Crystal & Method & Remark & Hole barrier from the first layer into the second [eV] \\
\hline
InP/In0.375Al0.3125Ga0.3125As heterojunction grown on GaAs0.375Sb0.625(110) & ML-HSE06+SOC & this method failed a lab check & -0.32 \\